Machine-learning estimates, not calculations

Task: estimate the ML-predicted HSE06 hybrid DFT result for H_{i}-Se_{Si} in c-Si.
Answer: association energy for Fermi energy at mid-gap (positive means attraction) 1.44 eV

Task: estimate the surrogate HSE06 hybrid DFT result for Ti_{Al}-Na_{Al} in wurtzite AlN.
Answer: association energy for (Na_{Al}-Ti_{Al}) (q = 0) from Na_{Al} (q = -1) + Ti_{Al} (q = +1) (positive means attraction) 0.92 eV

Task: estimate the ML-estimated HSE06 hybrid DFT result for N_{O}-La_{Zn} in wurtzite ZnO.
Answer: association energy for (La_{Zn}-N_{O}) (q = +1) from La_{Zn} (q = +1) + N_{O} (q = 0) (positive means attraction) 0.16 eV

Q: What does ML-predicted HSE06 hybrid DFT give for Ga_{i}-Be_{i} in wurtzite GaN?
A: The association energy for Fermi energy at the valence band edge (positive means attraction) is -2.05 eV.

Q: What does estimated HSE06 hybrid DFT give for Zn_{C}-F_{C} in 4H-SiC?
A: The association energy for (F_{C}-Zn_{C}) (q = -1) from F_{C} (q = +1) + Zn_{C} (q = -2) (positive means attraction) is 2.17 eV.

Task: estimate the ML-predicted HSE06 hybrid DFT result for Sn on Ti's site next to interstitial H in anatase TiO2 in I41/amd.
Answer: association energy for neutral defects (positive means attraction) 0.01 eV

Q: What does ML-HSE06 hybrid DFT give for As on O's site next to Zr on Hf's site in monoclinic HfO2 in P21/c?
A: The association energy for (As_{O}-Zr_{Hf}) (q = +1) from As_{O} (q = +1) + Zr_{Hf} (q = 0) (positive means attraction) is 0.11 eV.

Task: estimate the estimated HSE06 hybrid DFT result for Br on O's site next to Y on Al's site in alpha-Al2O3 in R-3c.
Answer: association energy for Fermi energy at the valence band edge (positive means attraction) 0.44 eV

Task: estimate the ML-predicted HSE06 hybrid DFT result for Mn_{i}-Al_{C} in C in Fd-3m, cubic.
Answer: association energy for (Al_{C}-Mn_{i}) (q = 0) from Al_{C} (q = -1) + Mn_{i} (q = +1) (positive means attraction) 2 eV

Task: estimate the ML-HSE06 hybrid DFT result for Ta_{Hf}-B_{Si} in HfSiO4 in I41/amd, tetragonal.
Answer: association energy for neutral defects (positive means attraction) 4.29 eV

Task: estimate the ML-HSE06 hybrid DFT result for Y_{Si}-Mg_{Zr} in zircon (ZrSiO4).
Answer: association energy for (Mg_{Zr}-Y_{Si}) (q = -1) from Mg_{Zr} (q = 0) + Y_{Si} (q = -1) (positive means attraction) 1.38 eV

Q: What does estimated HSE06 hybrid DFT give for N_{i}-Mg_{Ga} in monoclinic Ga2O3?
A: The association energy for (Mg_{Ga}-N_{i}) (q = -1) from Mg_{Ga} (q = -1) + N_{i} (q = 0) (positive means attraction) is 0.2 eV.

Task: estimate the estimated HSE06 hybrid DFT result for Va_{P}-W_{Ga} in zinc-blende GaP.
Answer: association energy for Fermi energy at the conduction band edge (positive means attraction) 1.61 eV

Task: estimate the ML-estimated HSE06 hybrid DFT result for interstitial Li next to interstitial Na in diamond-cubic Ge in Fd-3m.
Answer: association energy for (Li_{i}-Na_{i}) (q = +2) from Li_{i} (q = +1) + Na_{i} (q = +1) (positive means attraction) -0.2 eV

Task: estimate the ML-HSE06 hybrid DFT result for Si on Zr's site next to interstitial F in HfZrO4 in Pc (an ordered alloy).
Answer: association energy for (Si_{Zr}-F_{i}) (q = 0) from Si_{Zr} (q = 0) + F_{i} (q = 0) (positive means attraction) 0.79 eV

Q: What does ML-estimated HSE06 hybrid DFT give for Cr_{i}-Be_{Ge} in zinc-blende Si0.5Ge0.5 in F-43m, cubic (atomically ordered alloy)?
A: The association energy for Fermi energy at mid-gap (positive means attraction) is 1.28 eV.

Q: What does estimated HSE06 hybrid DFT give for Zn_{Zr}-Sr_{Zr} in baddeleyite (ZrO2)?
A: The association energy for (Sr_{Zr}-Zn_{Zr}) (q = 0) from Sr_{Zr} (q = 0) + Zn_{Zr} (q = 0) (positive means attraction) is 1.42 eV.

Q: What does ML-estimated HSE06 hybrid DFT give for Si_{W}-Re_{W} in 2H-WS2?
A: The association energy for neutral defects (positive means attraction) is 1.17 eV.

Q: What does ML-HSE06 hybrid DFT give for O_{i}-C_{i} in β-Si3N4 in P63/m, hexagonal?
A: The association energy for Fermi energy at the conduction band edge (positive means attraction) is -0.89 eV.

Q: What does surrogate HSE06 hybrid DFT give for a complex of a Re-for-Sn substitution and the Cu interstitial in tetragonal rutile SnO2?
A: The association energy for Fermi energy at mid-gap (positive means attraction) is -0.9 eV.

Task: estimate the ML-HSE06 hybrid DFT result for Va_{Si}-Mg_{Si} in α-quartz SiO2.
Answer: association energy for neutral defects (positive means attraction) 3.58 eV